Machine-learning estimates, not calculations

formula & method & remark & ideal work of separation [J/m2] \\
\hline
CrB-type TaB(010)/cubic BAs(110) junction & ML-estimated r²SCAN+rVV10 & this method failed a lab check: work of separation & 3.6 \\
tetragonal Ta₃B₂(100)/trigonal SrMg₂N₂(101̄1) junction & ML-estimated r²SCAN+rVV10 & this method failed a lab check: work of separation & 2.19 \\
L12 VIr₃(110)/monoclinic YTaO₄(010) junction & ML-estimated r²SCAN+rVV10 & this method failed a lab check: work of separation & 1.37 \\
α-V₃S(101)/orthorhombic Si₂N₂O(110) junction & ML-estimated r²SCAN+rVV10 & this method failed a lab check: work of separation & 2.82 \\
cubic V₃Sb(110)/tetragonal CdSnAs₂(110) junction & ML-estimated r²SCAN+rVV10 & this method failed a lab check: work of separation & 3.43 \\
cubic Ir(100)/tetragonal AlInP₂(112) [zincblende (110)] junction & ML-estimated r²SCAN+rVV10 & this method failed a lab check: work of separation & 4.06 \\
hexagonal Zr₅Si₃(0001)/orthorhombic ScGe(001) junction & ML-estimated r²SCAN+rVV10 & - & 2.43 \\
Pm-3m LuMg(111) on Pm-3m YPt3(111) & ML-estimated r²SCAN+rVV10 & - & 3.84 \\
trigonal CaI₂(0001)/rhombohedral KTbS₂(101̄4) junction & ML-estimated r²SCAN+rVV10 & - & 0.2 \\
hexagonal Zr(101̄1)/orthorhombic KAs(010) junction & ML-estimated r²SCAN+rVV10 & this method failed a lab check: work of separation & 1.49 \\
fcc Ag(111)/cubic ZrIr₃(111) junction & ML-estimated r²SCAN+rVV10 & - & 3.23 \\
fcc Rh(100)/orthorhombic Bi₂GeO₅(100) junction & ML-estimated r²SCAN+rVV10 & this method failed a lab check: work of separation & 1.96 \\
Hf(0001)/V-terminated V₂AlC(0001) interface & ML-estimated r²SCAN+rVV10 & this method has passed no lab check, and failed one on pairs that react & 4.46 \\
bcc Nb(110)/cubic YB₁₂(110) junction & ML-estimated r²SCAN+rVV10 & - & 4.79 \\
Fm-3m Xe(110) on P-4m2 InGaSb2(001) [zincblende (100)] & ML-estimated r²SCAN+rVV10 & - & 0.15 \\
AuCu3-type TmIn₃(111)/cubic NbC(100) junction & ML-estimated r²SCAN+rVV10 & - & 1.61 \\